Estimates for ideal, clean interfaces

Within estimated r2SCAN+rVV10, Al3Sc(111) on B-ended ZrB2(0001) (aluminium diboride structure) (remark: this method has passed no lab check, and failed one on pairs that react) is found to have an ideal work of separation (W$_{sep}$) of 3.94 J/m2.

an Au(100) [Fm-3m]/KN$_3$(001) [I4/mcm] junction was studied in estimated r2SCAN+rVV10 (remark: this method failed a lab check: work of separation), where its separation work equals 0.41 J/m2.

Within estimated r2SCAN+rVV10, Cmcm Fe3Al2Si4(010) on P4132 Ta3Al2C(110) is found to have a separation work of 3.72 J/m2.

a HoHg(100) [Pm-3m]/Sb(0001) [R-3m] junction was studied in estimated r2SCAN+rVV10, where its separation work equals 1.96 J/m2.

a LiZn(100) [Fd-3m]/YH$_2$(111) [Fm-3m] junction was studied in estimated r2SCAN+rVV10, where its separation work equals 1.28 J/m2.

Within estimated r2SCAN+rVV10, a SrMg(100) [Pm-3m]/WN(0001) [P-6m2] junction is found to have a separation work of 3.93 J/m2.

Pm-3m TiRu(100) on Immm V3B4(110) was studied in estimated r2SCAN+rVV10, where its separation work equals 4.98 J/m2.

Within estimated r2SCAN+rVV10, a Co$_3$O$_4$(100) [Fd-3m]/Ca$_2$ZnN$_2$(001) [I4/mmm] junction is found to have a separation work of 2.19 J/m2.

Within estimated r2SCAN+rVV10, Nb(110) on GaPO4(01−12) (berlinite structure) (remark: this method failed a lab check: a work of adhesion's change between two substrates) is found to have an ideal work of separation (W$_{sep}$) of 2.27 J/m2.

a NaNO$_3$(0001) [R-3c]/Pr$_2$O$_3$(0001) [P-3m1] junction was studied in estimated r2SCAN+rVV10, where its separation work equals 0.9 J/m2.

a TiAlN$_2$(001) [P4/mmm] [rock salt (100)]/V$_2$GaC(0001) [P6$_3$/mmc] junction was studied in estimated r2SCAN+rVV10, where its separation work equals 3.45 J/m2.

Pnma La2TiO5(001) on P21/m Bi2In4S9(001) was studied in estimated r2SCAN+rVV10, where its separation work equals 1.36 J/m2.

Fm-3m Rh(100) on P6/mmm YSi2(10-11) was studied in estimated r2SCAN+rVV10, where its separation work equals 4.62 J/m2.

a ZrH$_2$(101) [I4/mmm]/Sr$_3$P$_4$(100) [Fdd2] junction was studied in estimated r2SCAN+rVV10 (remark: this method failed a lab check: work of separation), where its separation work equals 1.34 J/m2.

Within estimated r2SCAN+rVV10, a NbAs(001) [I4$_1$md]/ZnTe(110) [F-43m] junction (remark: this method failed a lab check: work of separation) is found to have a separation work of 2.09 J/m2.

Within estimated r2SCAN+rVV10, a GeAsSe(001) [Pnna]/Y$_2$Ti$_2$O$_7$(100) [Fd-3m] junction is found to have a separation work of 0.32 J/m2.

Within estimated r2SCAN+rVV10, a Cu$_3$Au(100) [Pm-3m]/LaS(100) [Fm-3m] junction is found to have a separation work of 1.76 J/m2.

Within estimated r2SCAN+rVV10, La(001) on Ga2O3(100) (β-gallia structure) (remark: this method failed a lab check: a work of adhesion's change between two substrates) is found to have an ideal work of separation (W$_{sep}$) of 1.61 J/m2.

a CoSi(100) [P2$_1$3]/Bi$_2$MgO$_6$(100) [P4$_2$/mnm] junction was studied in estimated r2SCAN+rVV10 (remark: this method failed a lab check: work of separation), where its separation work equals 3.56 J/m2.

a TaSb$_2$(001) [C2/m]/LaPd$_3$(111) [Pm-3m] junction was studied in estimated r2SCAN+rVV10, where its separation work equals 2.71 J/m2.

a ScPd$_3$(111) [Pm-3m]/Ti$_2$InN(0001) [P6$_3$/mmc] junction was studied in estimated r2SCAN+rVV10, where its separation work equals 4.32 J/m2.

a BaMoO$_3$(110) [Pm-3m]/Mg(0001) [P6$_3$/mmc] junction was studied in estimated r2SCAN+rVV10, where its separation work equals 1.29 J/m2.

Within estimated r2SCAN+rVV10, a CoSn(10-10) [P6/mmm]/Nb$_3$S$_4$(11-20) [P6$_3$/m] junction is found to have a separation work of 1.5 J/m2.

Pnma Sb2Se3(101) on F-43m AlAs(110) was studied in estimated r2SCAN+rVV10, where its separation work equals 0.76 J/m2.